Machine-learning estimates, not calculations

Task: estimate the ML-r2SCAN+rVV10 result for the interface between Y (0001) and Si-terminated Mo3Si (110) (remark: this method has passed no lab check, and failed one on pairs that react).
Answer: work of separation 3.18 J/m²

Task: estimate the ML-r2SCAN+rVV10 result for the GaGeTe (0001)/TiO2 (101) [I41/amd] interface.
Answer: work of separation 0.32 J/m²

Q: What does ML-r2SCAN+rVV10 give for Pm-3m NbO(100) on Cmcm FeAl6(100)?
A: The work of separation is 2.93 J/m².

Task: estimate the ML-r2SCAN+rVV10 result for the Ag (110)/HfSi (210) interface.
Answer: work of separation 2.04 J/m²

Task: estimate the ML-r2SCAN+rVV10 result for the ThSe (100)/TiSi2 (111) [Fddd] interface.
Answer: work of separation 1.86 J/m²

Q: What does ML-r2SCAN+rVV10 give for P6/mmm FeSn(10-10) on P63/mmc Nb2GaC(0001)?
A: The work of separation is 3.57 J/m².

Q: What does ML-r2SCAN+rVV10 give for the interface between Mg (0001) and ZnF2 (110) (remark: this method failed a lab check: a work of adhesion's change between two substrates)?
A: The work of separation is 1.19 J/m².

Task: estimate the ML-r2SCAN+rVV10 result for the LaCu2 (10-11)/BaSnO3 (100) interface (remark: this method failed a lab check: work of separation).
Answer: work of separation 2.87 J/m²

Task: estimate the ML-r2SCAN+rVV10 result for the NdB6 (111)/SrS (100) interface (remark: this method failed a lab check: work of separation).
Answer: work of separation 0.57 J/m²

Task: estimate the ML-r2SCAN+rVV10 result for the interface between Nb (110) and Pt-terminated PtCoO2 (0001) (remark: this method has passed no lab check, and failed one on pairs that react).
Answer: work of separation 6.67 J/m²

Task: estimate the ML-r2SCAN+rVV10 result for the FePt (001)/Zr5Al3C (10-10) interface.
Answer: work of separation 4.62 J/m²

Q: What does ML-r2SCAN+rVV10 give for P6222 NbGe2(0001) on Fm-3m PbS(111) (remark: this method failed a lab check: work of separation)?
A: The work of separation is 1.04 J/m².

Q: What does ML-r2SCAN+rVV10 give for the Ag2F (01-11)/Tl (10-10) interface?
A: The work of separation is 1.1 J/m².

Task: estimate the ML-r2SCAN+rVV10 result for Pbca PdSe2(001) on Immm K2PtS2(011).
Answer: work of separation 0.43 J/m²

Q: What does ML-r2SCAN+rVV10 give for the TaNi3 (001)/PtF4 (100) interface (remark: this method failed a lab check: work of separation)?
A: The work of separation is 2.41 J/m².

Q: What does ML-r2SCAN+rVV10 give for the TmTl (110)/Zr3Si (100) interface?
A: The work of separation is 2.55 J/m².

Q: What does ML-r2SCAN+rVV10 give for the ZrAl3 (101)/RbLaSe2 (0001) interface (remark: this method failed a lab check: work of separation)?
A: The work of separation is 0.28 J/m².

Q: What does ML-r2SCAN+rVV10 give for the Rh (100)/FeSn (0001) interface?
A: The work of separation is 4.73 J/m².

Q: What does ML-r2SCAN+rVV10 give for the Hf (10-11)/Co2FeSi (110) interface?
A: The work of separation is 4.26 J/m².

Task: estimate the ML-r2SCAN+rVV10 result for the Pt2Si3 (10-10)/Au (100) interface.
Answer: work of separation 2.37 J/m²

Q: What does ML-r2SCAN+rVV10 give for Pmn21 Ag3AsS4(010) on C2/c YNbO4(22-1)?
A: The work of separation is 0.69 J/m².

Q: What does ML-r2SCAN+rVV10 give for the Pd (110)/CoGe2 (111) interface?
A: The work of separation is 3.73 J/m².

Task: estimate the ML-r2SCAN+rVV10 result for the CsCl (110)/Mg2GeO4 (110) interface.
Answer: work of separation 1.08 J/m²

Q: What does ML-r2SCAN+rVV10 give for the SrTl (110)/hexagonal NbN (10-11) interface?
A: The work of separation is 2.05 J/m².